Values estimated by a neural network for materials that may not exist (not first-principles results).

Crystal	Method	Remark	Estimated E_Tauc [eV]
amorphous Sb15Ge19Te66	ML-r²SCAN with HSE06's shift	a learned potential made the glass; this method failed a lab check	0.53
non-crystalline Te-Se-Ge (38 at.% Se and 18 at.% Ge, balance Te)	ML-r²SCAN with HSE06's shift	a learned potential made the glass; this method failed a lab check	0.95
amorphous Si75Ge25 oxide	ML-r²SCAN with HSE06's shift	a learned potential made the glass; this method failed a lab check	6.06
non-crystalline HfPLaON (19.6 at.% Hf, 11.9 at.% P, 3.5 at.% La, 46.1 at.% O and 18.8 at.% N)	ML-r²SCAN with HSE06's shift	a learned potential made the glass; this method failed a lab check	4.19